crystal	functional	remark	result
P-3m1 AgScSe2(10-12) on Pbcn MgNb2O6(010), fit 2	ML-r2SCAN+rVV10 with HSE06 band edges	-	ΔE<sub>v</sub> (AgScSe<sub>2</sub> relative to MgNb<sub>2</sub>O<sub>6</sub>) 3.69 eV
SrNb<sub>2</sub>O<sub>6</sub>(010)/Ca<sub>4</sub>Bi<sub>2</sub>O(001) junction	ML-r2SCAN+rVV10 with HSE06 band edges	-	ΔE<sub>v</sub> (SrNb<sub>2</sub>O<sub>6</sub> relative to Ca<sub>4</sub>Bi<sub>2</sub>O) -4.70 eV
NiO(100)/Ba<sub>3</sub>MgNb<sub>2</sub>O<sub>9</sub>(01-11) junction, lattice match 3	ML-r2SCAN+rVV10 with HSE06 band edges	-	ΔE<sub>v</sub> (NiO relative to Ba<sub>3</sub>MgNb<sub>2</sub>O<sub>9</sub>) 1.36 eV
CuCl(110)/NdSe<sub>2</sub>(100) junction	ML-r2SCAN+rVV10 with HSE06 band edges	4f levels left out	ΔE<sub>v</sub> (CuCl relative to NdSe<sub>2</sub>) -0.53 eV